ML estimates for real and hypothetical materials (not simulated directly).

YAlF₆ (space group R3̄)
functional: ML-r²SCAN
ΔH_f: -3.9 eV atom⁻¹

WPd₉Cu₂ (221) surface (space group P4/mmm)
functional: an ML model of the study of adsorption in HSE06 (starting from r2SCAN's structures)
HSE06 adsorption energy of OH: -0.6 eV